crystal & space group & method & rigidity modulus [GPa] \\
\hline
AgC$_{6}$O$_{8}$N$_{2}$·2H$_{2}$O & No. 15 & ML-r2SCAN+rVV10 & 10.5 \\